# A fitted model's guesses for materials that may not exist (not simulated directly)

ML-r²SCAN+rVV10 run on Hg3P4H4N5O14 in P-1 finished: hole effective mass mh* = 6.3 mₑ
ML-r²SCAN+rVV10 run on C12H13FO4 in P21 finished: hole effective mass mh* = 10.8 mₑ
ML-r²SCAN+U run on Hf2GdO6 in P21 finished: hole effective mass mh* = 5.2 mₑ
ML-r²SCAN+rVV10 run on TlNa3Br6 in P21/c finished: hole effective mass mh* = 3.9 mₑ